Estimates, from a fitted model

The ML-estimated fundamental gap of InRbSe3 is generally given as 2.09 electron volts.
The ML-estimated hardness of CeN6 is generally given as 2.20 GPa.